Estimates, from a fitted model

# ML-estimated fundamental gap [electron volts]; ML-estimated melting point [kelvin]; ML-estimated thermal conductivity [W/(cm K)]; ML-estimated highest Γ-point phonon frequency [cm-1]
Mg0.28Zn0.72Fe2O4 (magnesium zinc iron oxide): 1.94, 1666, 0.067, 682
Fe0.9ScNi0.1O3 (iron scandium nickel oxide): 2.10, 1931, 0.069, 673
Ce2V2IS9: 1.26, 1280, 0.013, 505
Ba2Ni0.4Zn0.6TeO6: 3.40, 1772, 0.020, 750
ZnO0.93Se0.07 [F-43m]: 2.93, 1921, 0.13, 535
HHo0.03Er0.97S2: 2.96, 1242, 0.020, 1475
BaC5O5: 3.53, 890, 0.029, 1964
La7.2Pr0.8Sb2S15: 2.06, 1602, 0.0072, 343
Ba1.98Sr0.02CrO4: 2.08, 1800, 0.016, 756
RbPb2Cl5: 4.35, 745, 0.0047, 218
intermetallic Ba3.1Ho0.9Bi3 [I-43d]: 0.17, 1583, 0.0069, 142
NdCr0.3Sb0.7O3: 2.10, 1680, 0.014, 718
In1.92Yb0.08O3: 3.56, 2070, 0.078, 657
Eu3AsSe4Br: 1.69, 1294, 0.009, 224
Ga2Cu0.95Ag0.05Se4 (gallium copper silver selenide): 1.49, 1206, 0.024, 253
SrCr2Se4 (strontium chromium selenide) [Fd-3m]: 1.09, 1517, 0.020, 277
Bi2BBrO4 [P4/mmm]: 2.74, 1153, 0.015, 1093
MgRe3SiP6: 0.65, 1817, 0.063, 550
Y2NbTi0.7Mo0.3O7: 1.80, 2109, 0.017, 822
Cs3Sb0.92Bi1.08Cl9: 2.82, 892, 0.0031, 310
Na2CdGe2Se5.98O0.02: 2.33, 828, 0.0077, 348
Er1.5Gd0.5Ti2O7 (erbium gadolinium titanium oxide) [Fd-3m]: 3.72, 2068, 0.017, 802
Ba0.2Sr0.8CeN2 [R-3m]: 1.80, 1934, 0.043, 599
NaInS1.68Se0.32: 2.85, 1187, 0.013, 299